Machine-learning estimates (not simulated directly).

junction between GaSb and GaAs0.125Sb0.875 (substrate: InAs0.8125P0.1875(110)) / ML-HSE06 + spin-orbit coupling (remark: this method failed a lab check) / electron barrier from the first layer into the second: -0.2 eV
Cu2SbTe2S (Cc, no. 9) / ML-r2SCAN+rVV10 / plasma frequency: 2.1 eV
Co2Pu3Li19Rb3O21 (P-1, no. 2) / ML-r2SCAN+U / bulk modulus: 70 GPa
MgAs2 (C2/m) / ML-r2SCAN / mean linear thermal expansion at 300 K: 13 ppm/K